Surrogate-model predictions

formula & system & functional & binding energy (positive if they attract) (Al_Hf(-1) + Li_Hf(0) → Al_Hf–Li_Hf(-1)) [eV] \\
\hline
monoclinic HfO$_2$ & complex of an aluminum-for-hafnium substitution and a lithium-for-hafnium substitution & estimated HSE06 & 1.06 \\